Estimates, from a fitted model

Columns: ML-estimated mean atomic volume [Å^3]; ML-estimated melting point [K]; ML-estimated Debye temperature [K]; ML-estimated bulk modulus B [GPa]; ML-estimated energy of formation [eV/atom]
V₄H₁₂C₃Br₂O₁₀ is 10.88 780 348 29 -1.28
K₂W₂NO₇ is 16.31 916 235 35 -2.01
BaGe₃HgCu₄Se₁₀ is 24.1 1040 212 46 -0.54
BaAg(BS₂)₃ is 21.7 1018 219 25 -0.84
LiEuV4O12 is 13.10 1300 402 90 -2.65
KPb₂I₅ is 39.9 706 105 13 -0.85
Ti₅Al₂Te is 17.46 1790 383 110 -0.50
cubic Ba₄Sb₄Si (P4̄3n) is 38.5 1409 177 31 -0.99